# Properties predicted by machine learning for materials that may not exist (not first-principles results)

When orthorhombic CsCdThPSe₂ (space group Cmcm, no. 63) is calculated with ML-r2SCAN+rVV10 shifted to the HSE06 gap, the ideal solar conversion efficiency of a 0.5 micron thick PV cell without phonon-assisted absorption is 12 %.
We ran ML-r2SCAN on monoclinic La₂Au₂In₃ (space group C2/m, no. 12) and found that its volume-specific absorption cross-section σ_abs/V of a small sphere in H₂O (700–1350 nm) is 4.6 μm²/μm³.
We ran ML-r2SCAN shifted to the HSE06 gap on LuHfF7 (space group P21/c) and found that its n_∞ is 1.50.
We ran ML-r2SCAN on orthorhombic Y₃MgFe₃MoC₅ (space group Fddd, no. 70) and found that its Pugh's ductility index (B/G) is 2.0.
We ran ML-r2SCAN + spin-orbit coupling on trigonal Rb₃KNa₂Bi₂ (space group P3m1, no. 156) and found that its magnitude of the valence-band spin splitting is 0.1 meV.
We ran ML-r2SCAN and HSE06 on orthorhombic La₂WO₆ (space group P2₁2₁2₁, no. 19) and found that its maximum squared thickness-shear coupling factor is 1 %.
When rhombohedral Mg₂CoCr₃S₈ (space group R3̄m, no. 166) (at 300 K) is calculated with ML-r2SCAN, the lattice thermal conductivity at a grain size of 100 nm is 9 W/mK.
We ran ML-r2SCAN on Be3Bi4Br2O8 (space group P-42c) and found that its predicted SOC-corrected band gap is 2.2 eV.